amorphous Al0.54Si0.24Ca0.22O1.51 by ML-r2SCAN with HSE06's shift (remark: a learned potential made the glass; this method failed a lab check) -> predicted Tauc bandgap Eg 6.0 eV
yttrium(III) nitride (YN) [Fm-3m, cubic], Si substitutional on N (Si_{N}) by ML-HSE06 (remark: further charges may be stable) -> donor level (+/0) above Ev 0.7 eV
ZnO(10-10)/RbLaSe2(10-14) stack by ML-r2SCAN+rVV10 with HSE06 band edges -> valence band offset ΔEv (positive if lower in RbLaSe2) -1.1 eV
amorphous Fe44Ni41P15 by ML-r²SCAN (remark: a learned potential made the glass) -> energy of formation ΔEf -0.1 eV per atom